Output of a DFT surrogate for known or invented materials (not calculations):

According to ML-r2SCAN+rVV10, NbFe2H8NF8 (No. 47) (remark: without LO-TO splitting) has a top zone-centre optical mode of 3561 cm^-1. According to ML-HSE06, BaSrV2O6 (Cmc21) has an estimated band-gap energy of 2.01 eV. At the ML-r2SCAN level, Ba3Sr2Cu4Se3O4 (No. 122) shows an average linear thermal expansion coefficient at room temperature of 17.2 ppm/°C. At the ML-DD-r2SCANH with spin-orbit coupling level, V2SiO4 (No. 70) shows an estimated band-gap energy of 3.77 eV. At the ML-r2SCAN+rVV10 level, neutral Va_{Zn} in ordered Mg0.5Zn0.5Se (No. 122) (Zn-rich) shows a formation enthalpy of 4.33 eV. At the ML-r2SCAN level, W20AlSi9 (I422) shows a modulus of rigidity of 151 GPa. At the ML-r2SCAN level, LiLaIr6B (P42/mmc) shows an estimated band-gap energy of 0.00 eV. According to ML-r2SCAN with HSE06 band edges, V2Ga5 on AlGaN2(10-10) (remark: this method failed a lab check) has an n-type SBH of 1.66 eV.